In place of calculations or measurements, all entries below give a machine-learned model's estimate of what the named method would yield. Some random noise has been added.

The short answer is that the ML-HSE06 binding energy (positive if they attract) (between neutral defects) for the complex formed by antimony on the germanium site and chromium on the silicon site (Sb_{Ge}–Cr_{Si}) in zinc-blende SiGe (ordered mixed crystal) is 2.0 eV.
Within ML-HSE06, the binding energy (positive if bound) for neutral defects for the Re-Zr pair (Re_Si–Zr_Ge) in zincblende Si0.5Ge0.5 (alloy in an ordered configuration) comes to 2.47 eV.
ML-r2SCAN | nitrogen at a site normally held by Si at the interface of Y₀.₆B₀.₄O₁.₅ on Si(100) (remark: an idealized interface; a learned potential made the glass) | segregation energy (best interface site versus semiconductor bulk, negative values favour pile-up) | -0.8 eV
When Ta_{Ge}-Wᵢ in zinc-blende Si₀.₅Ge₀.₅ (an ordered alloy) is treated with ML-HSE06, the pair binding energy for neutral pair from neutral constituents (positive = bound) is about 1.27 eV.
Within the ML-r2SCAN approximation, the segregation energy (energy change on moving the dopant from inside the semiconductor to its most stable interface site) for Al₀.₈Y₀.₂O₁.₅ on Ge(100) with arsenic on the Ge sublattice at the interface (remark: an idealized interface; a learned potential made the glass) takes the value 0.03 eV.
